Rough figures, taken from calculations and perturbed at random.

Estimated valence offset (film less substrate) for cubic LiBr (110)/monoclinic ZnSiO3 (110) (approximate r2SCAN+rVV10 with HSE06 band edges): about 1.7 eV.
The approximate r2SCAN+rVV10 with HSE06 band edges prediction for the valence offset (film less substrate) of orthorhombic AlGaN2 (100) [wurtzite (11-20)]/rhombohedral Ga2O3 (01-12) is 1.72 eV.
For perovskite YScO3 (110)/rhombohedral MgPdF6 (01-12), the valence offset (film less substrate) expected from approximate r2SCAN+rVV10 with HSE06 band edges is about 2.32 eV.
Evaluating the valence offset (film less substrate) for orthorhombic BaPbO3 (110)/zircon-type CaCrO4 (110) with approximate r2SCAN+rVV10 with HSE06 band edges gives about 1.00 eV.
For the valence offset (film less substrate) for cubic MgS (100)/orthorhombic LaOS (110), the approximate r2SCAN+rVV10 with HSE06 band edges value is about -1.42 eV.
For TiO2 (100) [P4_2/mnm]/cubic LaP (100), the approximate r2SCAN+rVV10 with HSE06 band edges valence offset (film less substrate) is -3.4 eV.
